Output of a DFT surrogate for materials that may not exist:

amorphous Nb73Zr23B4 oxynitride with 42% N was studied in ML-r²SCAN+rVV10 (remark: a learned potential made the glass), where its formation energy equals -2.25 eV/atom.